ML estimates for real and hypothetical materials (not first-principles results)

Calculations on NSiGe (space group Pmn21, #31) with ML-r²SCAN yield a Young's modulus of elasticity of 169 GPa.